{"compound": "TiO2(001) (anatase structure)/Ba(110) interface", "method": "ML-r2SCAN+rVV10", "remark": "this method failed a lab check", "W_sep [J/m2]": 1.94}
{"compound": "Al2O3(11−20) (corundum structure)/Pd(111) interface", "method": "ML-r2SCAN+rVV10", "remark": "this method failed a lab check", "W_sep [J/m2]": 1.30}
{"compound": "SrHfO3(001) (orthorhombic perovskite structure)/Pb(001) interface", "method": "ML-r2SCAN+rVV10", "remark": "this method failed a lab check", "W_sep [J/m2]": 0.55}
{"compound": "HfSiO4(101) (zircon structure)/Cu(001) interface", "method": "ML-r2SCAN+rVV10", "remark": "this method failed a lab check", "W_sep [J/m2]": 1.25}
{"compound": "Na2O(111) (antifluorite structure)/Ag(001) interface", "method": "ML-r2SCAN+rVV10", "remark": "this method failed a lab check", "W_sep [J/m2]": 0.50}
{"compound": "Ni(111) on Ca-ended CaZrO3(010) (orthorhombic perovskite structure)", "method": "ML-r2SCAN+rVV10", "remark": "this method failed a lab check", "W_sep [J/m2]": 1.38}
{"compound": "O-terminated PdCoO2(0001) (delafossite structure)/Pd(111) interface", "method": "ML-r2SCAN+rVV10", "remark": "this method failed a lab check", "W_sep [J/m2]": 2.71}
{"compound": "MoSi-terminated Mo3Si(001) (A15 structure)/Ir(001) interface", "method": "ML-r2SCAN+rVV10", "remark": "this method failed a lab check", "W_sep [J/m2]": 5.38}